Q: What does ML-r2SCAN give for Er5P15Ir3Ru19Pt5 (space group C2)?
A: The ΔEf is -0.85 eV/atom.

Q: What does ML-r²SCAN+rVV10 give for Sr(111) on top of TaN-terminated Ta2N(10−11) (ε-Fe2N structure) (remark: this method failed a lab check)?
A: The interfacial cleavage energy is 1.68 J/m².

Task: estimate the ML-r²SCAN+rVV10 result for amorphous SiSrBOxNy (Si:Sr:B = 87:7:6, O:N = 80:20) (remark: a learned potential made the glass).
Answer: mass density 2.55 g/cm^3

Q: What does ML-r2SCAN give for the ZrN/ZnTe(110) interface?
A: The interfacial energy γ is 1.27 J/m².